Neural-network predictions for materials that may not exist (not calculations):

[ML-r²SCAN+rVV10 with HSE06 band edges] tetragonal MnIr(112)/cubic ZnS(111)A, lattice match 2 (remark: this method failed a lab check): hole barrier = 1.80 eV
[ML-r²SCAN+rVV10 with HSE06 band edges] P63/mmc Cd(10-11) on I-42d AgAlTe2(103) (remark: this method failed a lab check): hole barrier = 0.76 eV